Estimates for ideal, clean interfaces

* Ag₂BaGeS₄(110) covered by Ag₃Sn(021): ML-predicted r2SCAN+rVV10 (remark: this method failed a lab check: work of separation) work of separation W_sep 1 J/m^2
* Pnma SrRuO3(010) on Amm2 BaTiO3(010): ML-predicted r2SCAN+rVV10 (remark: this method failed a lab check: work of separation) work of separation W_sep 1.83 J/m^2
* SrBi₂O₄(100) covered by PtCoO₂(011̄2): ML-predicted r2SCAN+rVV10 (remark: this method failed a lab check: work of separation) work of separation W_sep 0.67 J/m^2
* Pm-3m BaNbO3(100) on I-42m Cu2CdSiTe4(001): ML-predicted r2SCAN+rVV10 (remark: this method failed a lab check: work of separation) work of separation W_sep 0.95 J/m^2
* BaZnOS(010) covered by LiH(100): ML-predicted r2SCAN+rVV10 work of separation W_sep 0.29 J/m^2
* W₂B(001) covered by HfIr₃(100): ML-predicted r2SCAN+rVV10 work of separation W_sep 7.44 J/m^2
* Pr₂O₂S(0001) covered by BaHI(001): ML-predicted r2SCAN+rVV10 work of separation W_sep 0.21 J/m^2
* I4/m Zr5Te4(100) on Fm-3m CeO2(110): ML-predicted r2SCAN+rVV10 (remark: this method failed a lab check: work of separation) work of separation W_sep 1.13 J/m^2
* MgI₂(0001) covered by InP(111)A: ML-predicted r2SCAN+rVV10 work of separation W_sep 0.27 J/m^2
* TiSb₂(101) covered by Ti₂InN(0001): ML-predicted r2SCAN+rVV10 work of separation W_sep 3.45 J/m^2
* V(110) covered by Nb₄N₅(100): ML-predicted r2SCAN+rVV10 work of separation W_sep 4.35 J/m^2
* TiRe(100) covered by Hf₅Te₄(110): ML-predicted r2SCAN+rVV10 work of separation W_sep 2.73 J/m^2